Surrogate-model predictions

Task: estimate the ML-estimated r2SCAN+rVV10 result for Sc4C3(100) (I-43d) on top of Y2Ti2O7(100) (Fd-3m).
Answer: interfacial work of separation 2.56 J m-2

Q: What does ML-estimated r2SCAN+rVV10 give for Ibam V6Si5(010) on P63/mmc Sm(0001)?
A: The interfacial work of separation is 3.23 J m-2.

Q: What does ML-estimated r2SCAN+rVV10 give for Pt(100) (Fm-3m) on top of Sb2Te(0001) (P-3m1)?
A: The interfacial work of separation is 2.5 J m-2.

Q: What does ML-estimated r2SCAN+rVV10 give for TaAs(103) (I4_1md) on top of SrCN2(11-20) (R-3m) (remark: this method failed a lab check: work of separation)?
A: The interfacial work of separation is 0.68 J m-2.

Task: estimate the ML-estimated r2SCAN+rVV10 result for W2C(111) (Pbcn) on top of NbSb2(001) (C2/m).
Answer: interfacial work of separation 3.78 J m-2

Q: What does ML-estimated r2SCAN+rVV10 give for TaN(100) (Fm-3m) on top of Pt3Si(10-1) (C2/m)?
A: The interfacial work of separation is 2.83 J m-2.

Task: estimate the ML-estimated r2SCAN+rVV10 result for LaPt2(111) (Fd-3m) on top of SiC2N4(111) (Pn-3m) (remark: this method failed a lab check: work of separation).
Answer: interfacial work of separation 1.84 J m-2

Q: What does ML-estimated r2SCAN+rVV10 give for Cu6Sn5(001) (C2/c) on top of Sn(110) (I4_1/amd)?
A: The interfacial work of separation is 1.51 J m-2.

Q: What does ML-estimated r2SCAN+rVV10 give for Rh(111) (Fm-3m) on top of Ti5Se4(110) (I4/m)?
A: The interfacial work of separation is 2.58 J m-2.

Q: What does ML-estimated r2SCAN+rVV10 give for YCu5(10-10) (P6/mmm) on top of PbF2(111) (Fm-3m) (remark: this method failed a lab check: work of separation)?
A: The interfacial work of separation is 1.38 J m-2.

Task: estimate the ML-estimated r2SCAN+rVV10 result for YPd3(100) (Pm-3m) on top of Ta3B2(100) (P4/mbm).
Answer: interfacial work of separation 4.25 J m-2

Q: What does ML-estimated r2SCAN+rVV10 give for NdAlO3(10-14) (R-3c) on top of Lu2O3(110) (Ia-3)?
A: The interfacial work of separation is 1.81 J m-2.